Estimates, from a fitted model

Columns: ML-estimated Young's modulus [GPa]; ML-estimated thermal conductivity [W/(m K)]; ML-estimated Debye characteristic temperature [K]
Eu2Ge2O7: 139, 4.37, 386
ScP2: 163, 10.8, 522
Si2.06Mo0.06W0.94: 432, 46.0, 633
S₃Br₂: 13.4, 1.36, 140
P4₂/mbc Mn(SnO₂)₂: 75, 3.42, 309
Re6SnO23: 41.8, 2.81, 231
Gd₄SiO₈: 163, 2.21, 401
Ta₂Mn: 236, 19.3, 313
RhAu: 158, 58, 249
P-3m1 Sn₂Pd₃: 111, 17.8, 233
B4W3: 564, 54, 602
Gd₅NO₁₀: 151, 2.20, 382
LiBS₂: 66, 9.0, 426
Cmc21 Ti2N2O: 187, 7.4, 575
Cr0.17Pt0.83: 243, 22.0, 274
HfTaTiNbVN5: 419, 12.3, 585
INiMg: 39.9, 12.5, 192
H₀.₈Co₅.₉₄₀₈Si₀.₃₇₉₂W₀.₈₈: 237, 12.3, 415
Pm-3m Pr₃Cr: 41.8, 5.1, 163
Y₆V₄B₇N₃: 277, 7.0, 589
CoNi₃C₆N₆: 75, 4.98, 388
P6₃/mmc Ni₀.₀₈Os₀.₉₂: 596, 66, 458
TmP₂: 141, 4.30, 353
TaBiMo2O8: 198, 2.35, 409